Machine-learning estimates, not calculations

Calculations on a defect pair of Cr in an interstitial position and Ga replacing Mg (Cr_{i}–Ga_{Mg}) in MgO with ML-predicted HSE06 (remark: shallow levels aren't counted) yield a trap level Et − Ev (4+/3+) of 1.32 eV.
With estimated HSE06, we obtain for a defect pair of the In vacancy and Ca replacing Ga (V_{In}–Ca_{Ga}) in ZnGaInO4 (P2/m) (an ordered alloy) (remark: shallow levels aren't counted) a trap level Et − Ev (1-/3-) of 1.78 eV.
With ML-estimated HSE06, we obtain for a defect pair of the Se vacancy and Hf replacing W (V_{Se}–Hf_{W}) in 2H-WSe2 (remark: shallow levels aren't counted) a trap level Et − Ev (0/1-) of 0.18 eV.
Calculations on a defect pair of Be in an interstitial position and a Se substitutional (Be_{i}–Se_{C}) in C (Fd-3m) with ML-predicted HSE06 (remark: shallow levels aren't counted) yield a trap level Et − Ev (1+/0) of 3.54 eV.
With estimated HSE06, we obtain for a defect pair of Fe in an interstitial position and N replacing Si (Fe_{i}–N_{Si}) in zinc-blende Si0.5Ge0.5 (F-43m) (an ordered alloy) (remark: shallow levels aren't counted) a trap level Et − Ev (0/1-) of 0.82 eV.
With ML-HSE06, we obtain for a defect pair of H in an interstitial position and Cr in an interstitial position (H_{i}–Cr_{i}) in anatase TiO2 (remark: shallow levels aren't counted) a trap level Et − Ev (3+/2+) of 2.67 eV.
With ML-predicted HSE06, we obtain for a defect pair of Ti replacing Al and Ga replacing As (Ti_{Al}–Ga_{As}) in AlAs (remark: shallow levels aren't counted) a trap level Et − Ev (0/1-) of 0.93 eV.
Calculations on a defect pair of a Si self-interstitial and Na replacing Si (Si_{i}–Na_{Si}) in beta-Si3N4 (P63/m) with estimated HSE06 (remark: shallow levels aren't counted) yield a trap level Et − Ev (1-/2-) of 4.3 eV.